Estimates, from a fitted model

Columns: ML-estimated formation enthalpy [eV/atom]; ML-estimated coefficient of thermal conductivity [W/mK]
Sc2In5F21, -3.2, 2.91
DyO₃, -2.5, 2.77
BO₃, -1.3, 6.8
Sr₃Lu₂O₆, -3.4, 2.14
KTeCl₂I, -1.1, 0.51
K2CuCl4, -1.6, 1.24
EuSnC₃N₃, -0.21, 2.55
Ag₃Pb₄Br₁₁, -0.8, 0.265
AlAu (P3), -0.41, 50.0
La₂Fe, 0.02, 2.48
Zr₃In₂Se₃S₆, -1.3, 2.05
PrBO₃, -3.4, 2.66
Sc₂Se₄O₁₁, -1.8, 2.25
Lu2SiCs2O2 (P-3m1), -1.9, 1.05
YbFe₂, -0.09, 13.5
Co₀.₉₁Te₀.₀₈S₁.₉₂, -0.51, 7.3
MoPd₄, -0.09, 23.5
HfC₀.₉₅₂₅O₀.₀₂₉₅, -1.1, 36.3
Bi₂Se₃O₁₂, -0.9, 1.41
Tb1.92Ga0.08O3 (Ia-3), -3.8, 5.8
Li₁.₄₉Br₀.₅₁, -0.9, 29.6
Ba₃Mn₃Ge₂O₁₀, -2.5, 2.17
YS₂, -2.0, 2.88
Sr₅Ir₂O₉ (P321), -2.4, 1.90